ML-r²SCAN+rVV10 with HSE06 band edges gives an Al3Sc(111) coating on polar orthorhombic hafnia-type HfO2(110) an n-type Schottky barrier height of 1.97 eV. ML-r²SCAN+rVV10 with HSE06 band edges gives Pd(001) on Hf-ended SrHfO3(010) (orthorhombic perovskite structure) an n-type Schottky barrier height of 3.15 eV. ML-r²SCAN+rVV10 with HSE06 band edges gives a Ru(0001) coating on ZnGa2O4(001) an n-type Schottky barrier height of 1.16 eV. ML-r²SCAN+rVV10 with HSE06 band edges gives a Hf(0001) coating on KBr(001) an n-type Schottky barrier height of 1.40 eV.